Surrogate-model predictions.

AsNi2Y5 (space group No. 140); ML-DFT (r2SCAN); imaginary dielectric function ε2 (interband only) at 2 eV: 15